Estimates for ideal, clean interfaces

{"compound": "P63/mcm Nb5N6(10-10) on Pm-3m PrHg(100)", "method": "surrogate r²SCAN+rVV10", "work of separation [J/m²]": 3.67}